Learned estimates of DFT results for known or invented materials

With ML-DFT-r2SCAN, we obtain for melt-quenched amorphous S0.32Bi0.27Ag0.24Te0.17 (remark: a learned potential made the glass) a zero-frequency dielectric constant of 28.0.

Calculations on amorphous Sb86In14 oxide with ML-DFT-r2SCAN (remark: a learned potential made the glass) yield a zero-frequency dielectric constant of 15.1.

With ML-DFT-r2SCAN, we obtain for Sr2Al2O5 in Pnma, no. 62 (remark: without LO-TO splitting) a highest phonon wavenumber at q = 0 (without LO–TO splitting) of 873 cm-1.

Calculations on C4F3Zr3O4 in P2_1/c, no. 14 with ML-r2SCAN+rVV10 yield an estimated energy band gap of 0.17 eV.

Calculations on melt-quenched amorphous Te0.42Si0.4Se0.18 with ML-r2SCAN+rVV10 (remark: a learned potential made the glass) yield a density (d) of 3.93 g cm⁻³.

Calculations on SrPt3In2 in Cm, no. 8 with ML-DFT-r2SCAN yield an E_form of -0.75 eV atom⁻¹.

Calculations on Sc2Ti4Ir6Pt in P-1, no. 2 with ML-DFT-r2SCAN yield an estimated energy band gap of 0.00 eV.

Calculations on a Hf(0001) contact to ML SnSe2 with ML-r2SCAN+rVV10 with HSE06 band edges (remark: this method failed a lab check) yield an electron barrier height of 0.60 eV.